KTa0.75Nb0.25O3/Ba0.5Ca0.5Zr0.25Hf0.75O3 on SrSnO3(001) by an ML model of a dielectric-dependent hybrid + SOC (remark: this method failed a lab check) → band offset VBM(first layer) − VBM(second layer) 0.42 eV
In0.625Al0.375As0.6875Sb0.3125/Al0.8125Ga0.1875As0.0625Sb0.9375 on GaSb(110) by ML-HSE06 + SOC (remark: this method failed a lab check) → band offset VBM(first layer) − VBM(second layer) -0.15 eV
Cs1 Ga3 Sb2 Te2 (R3m, rhombohedral) by ML-HSE06+D3 → estimated Eg 0.67 eV
Al4 Ba1 Ge1 Te8 (C2, monoclinic) by ML-r²SCAN → static εr 15.7
amorphous La71Mg29 oxide by ML-r2SCAN with HSE06's shift (remark: a learned potential made the glass; this method failed a lab check) → estimated Tauc optical gap 4.90 eV
RaLaHfF9 (Pmn21), F vacancy by ML-DD-RSH-CAM (remark: further charges may be stable) → charge-state transition level (+/0) referenced to the VBM 8.97 eV
Al3 In3 Sb2 Se6 (P2, monoclinic) by ML-r2SCAN+rVV10 → estimated Eg 1.21 eV
Ca3 Hg2 Na10 Te20 Th5 (P2/m, monoclinic) by ML-r2SCAN+rVV10 → mh* 1.01 m₀
Ag3 Al3 Ca1 S15 Sn5 (P21, monoclinic), calcium vacancy (V_Ca), under the most favorable growth conditions for the defect by ML-r2SCAN+rVV10 with HSE06 band edges (remark: further charges may be stable) → energy of defect formation with the Fermi level at the gap centre 0.71 eV
cadmium(II) telluride (CdTe) (F-43m, cubic), nitrogen substitutional on tellurium (N_Te), under the most favorable growth conditions for the defect by ML-r2SCAN+rVV10 with HSE06 band edges (remark: further charges may be stable) → energy of defect formation with the Fermi level at the gap centre 2.89 eV
(021) N5 Th6 surface (C2/m, monoclinic) by ML-r²SCAN → E_ads of OH (r2SCAN) -2.61 eV
(101) Mg2 N1 surface (I4/mmm, tetragonal) by ML-r²SCAN → electron work function 3.24 eV
(0001) Bi1 C2 S1 Ti4 surface (P-6m2, hexagonal) by ML-r²SCAN → surface formation energy 1.02 J/m²
Rb3Mo4O13F·3H2O (P-1, triclinic) by ML-r²SCAN → estimated Eg 3.78 eV
B2 Cr1 Y1 (Pnma, orthorhombic) by ML-r²SCAN → plasma frequency ωp 1.73 eV
Sr3Y2O5Br2 (I4/mmm), (105) surface by ML-r²SCAN → IP 4.67 eV
ZrO2-PbO glass (molar ratio 56:44) by ML-r2SCAN+rVV10 (remark: a learned potential made the glass) → mass density ρm 6.66 g/cc
cubic FeS2(100)/tetragonal ZrO2(001) interface by ML-r2SCAN+rVV10 with HSE06 band edges → band offset VBM(film) − VBM(substrate) 2.41 eV
As2 Ba3 Sb4 Sr3 (P-62m, hexagonal), barium diffusion via vacancies, ion charge: 2, path: the easiest by ML-r2SCAN+rVV10 on a learned potential's paths → diffusion barrier 1.15 eV
hexagonal Mg(10-11) on top of tetragonal La2O2Te(101) by ML-r2SCAN+rVV10 with HSE06 band edges (remark: this method failed a lab check) → n-SBH 1.07 eV
Cu11 Mn13 O32 (R32, rhombohedral) by ML-r2SCAN+U → enthalpy of formation -1.51 eV/atom
stack with a mixed oxide of phosphorus (75%) and calcium (25%) between amorphous SiO2 and amorphous HfO2 by ML-r²SCAN (remark: a learned potential made the glass; this method failed a lab check; the HfO2 is largely crystalline) → ΔVth -0.546 V
K1 O2 Rh1 (R-3m, rhombohedral) by ML-r2SCAN+rVV10 → shear modulus G 73 GPa
cubic ZnS(110)/rhombohedral RhF3(10-14) interface by ML-r2SCAN+rVV10 with HSE06 band edges → band offset VBM(film) − VBM(substrate) 0.58 eV
Te2Se (P-3m1), (10-11) surface by ML-r2SCAN+rVV10 → surface formation energy 0.27 J/m²
cubic YH2(111) on top of trigonal Ge2Sb2Te5(0001) by ML-r2SCAN+rVV10 with HSE06 band edges (remark: this method failed a lab check) → n-SBH -0.14 eV
PtTe2 monolayer supported on PdBi2 by ML-r2SCAN+rVV10 with HSE06 band edges (remark: this method failed a lab check) → n-SBH 0.54 eV
(310) Au1 H4 Pd4 surface (I4/m, tetragonal) by ML-r²SCAN → surface formation energy 0.87 J/m²
strontium digermanide (SrGe2) (P6/mmm, hexagonal), (10-11) face by ML-r2SCAN+rVV10 → electron work function 3.66 eV
natrochalcite-type RbCu2H3Se2O10 by ML-r²SCAN → mh* 7.4 m₀
O6 Sb2 W1 (P21/c, monoclinic) by ML-r²SCAN (remark: without LO-TO splitting) → maximum zone-center phonon frequency (no LO-TO splitting) 933 cm^-1
non-crystalline Co51Ti25B24 by ML-r²SCAN (remark: a learned potential made the glass) → mass density ρm 6.99 g/cc